Learned estimates of DFT results for known or invented materials

ML-r2SCAN run on orthorhombic Ga2TiSi (No. 63) finished: smallest principal Drude plasma energy ħω_p = 3.1 eV
ML-r2SCAN run on triclinic Ga2Nb6HfBa12O32 (No. 2) finished: predicted SOC-corrected band gap = 3.5 eV
ML-r2SCAN run on orthorhombic Sc3Pa (No. 70) finished: universal anisotropy factor AU = 0.3
ML-r2SCAN run on monoclinic VZnO3 (No. 8) finished: phonon contribution to the static permittivity = 16